Properties predicted by machine learning for known or invented materials

We ran ML-DFT-r2SCAN on an amorphous SiO2–HfO2 dielectric stack incorporating a layer of Ta–Zr–O with cation fractions of 50% Ta and 50% Zr (remark: a learned potential made the glass; this method failed a lab check; the HfO2 is largely crystalline) and found that its change in threshold voltage is -0.116 V.
When ZnAl2O4(100) (Fd-3m)/SrIn2O4(001) (Pnma) is calculated with ML-r²SCAN+rVV10 (remark: this method failed a lab check), the work of separation per unit area is 2.59 J/m^2.